ML estimates for materials that may not exist

We ran an ML model of the study of adsorption in HSE06+D4 (starting from r2SCAN's structures) on the (10-11) surface of Ba6Ca2As2Te5 (R-3m) and found that its E_ads(S) from HSE06+D4 is -1.2 eV.
We ran ML-RPBE on BiCu3(011) surface (P21/c) and found that its DFT (RPBE) adsorption energy for O* is 1.1 eV.
We ran ML-RPBE on NiTi2(301) surface (I4/mcm) and found that its DFT (RPBE) adsorption energy for H* is -0.9 eV.
We ran ML-r2SCAN on the (11-21) surface of TmCuAl (P-62m) and found that its H adsorption energy (r2SCAN) is -1.0 eV.
We ran ML-RPBE on ScZr3(100) surface (Pmm2) and found that its DFT (RPBE) adsorption energy for H* is -0.9 eV.
When K2ScSe4U(132) surface (P2/m) is calculated with ML-RPBE, the DFT (RPBE) adsorption energy for N* is 0.3 eV.
We ran an ML model of the study of adsorption in HSE06 (starting from r2SCAN's structures) on Ir2MoTa(105) surface (I4/mmm) and found that its HSE06-calculated sulfur adsorption energy ΔE_S is -2.9 eV.
When La6N5Ta3Zn5(001) surface (Immm) is calculated with ML-RPBE, the DFT (RPBE) adsorption energy for C* is 2.8 eV.